Learned estimates of DFT results for real and hypothetical materials (not calculations):

Q: What does an ML model of a learned potential give for amorphous Ga11Sb15Se74?
A: The density ρ is 4.8 g cm⁻³.

Q: What does an ML model of a learned potential give for amorphous 60TiO2-40SiO2 (mol%)?
A: The density ρ is 3.2 g cm⁻³.